Surrogate-model predictions for materials that may not exist (not calculations)

[ML-r²SCAN] Rb3Ba5TiNb2InO15(O2) (space group P1): bulk modulus = 72 GPa